Neural-network predictions.

formula; theory; work per unit area to rigidly separate the interface [J/m²]
ML WSSe (Se side down) in contact with rhodium(110); ML-r2SCAN+rVV10; 1.4
ML tin disulfide in contact with titanium(10-11); ML-r2SCAN+rVV10; 9.0
ML tin monoxide in contact with zirconium silicon telluride; ML-r2SCAN+rVV10; 0.4
ML molybdenum ditelluride in contact with niobium nitride (100); ML-r2SCAN+rVV10; 1.2
ML platinum disulfide in contact with dicalcium nitride; ML-r2SCAN+rVV10; 2.2
ML hafnium diselenide in contact with copper(100); ML-r2SCAN+rVV10; 0.9
ML platinum disulfide in contact with AuIn2(111); ML-r2SCAN+rVV10; 0.6
ML platinum ditelluride in contact with palladium(111); ML-r2SCAN+rVV10; 1.9